Formula, Functional, Interface energy [J/m²]
PtSn2 on AlGaAs2(001), ML-r²SCAN, 0.8
MoN–InAs(100) interface, ML-r²SCAN, -2.2
PtGa2–AlN(000-1) interface, ML-r²SCAN, 1.9
YNi3–GaSb(110) interface, ML-r²SCAN, -0.1